Estimated by a model fitted to DFT

{"formula": "aluminum nitride (AlN)", "case": "pair made of a lithium-on-aluminum substitution and interstitial nickel", "xc": "ML-estimated HSE", "E_b (Li(Al)^{0} + Ni(i)^{2+} → (Li(Al)–Ni(i))^{2+}, positive = bound) [eV]": 1.53}